formula & space group & theory & electron band mass [m_e] \\
\hline
CoPbI3Br & C2/c & ML-r²SCAN+U+rVV10 & 8.8 \\